Machine-learning estimates, not calculations

According to estimated r2SCAN+rVV10, a MgF2(100)/NiBr2(0001) junction has a work of separation of 0.21 J/m².
According to estimated r2SCAN+rVV10, a CaF2(110)/Si3Ge(110) [diamond structure (100)] junction has a work of separation of 0.62 J/m².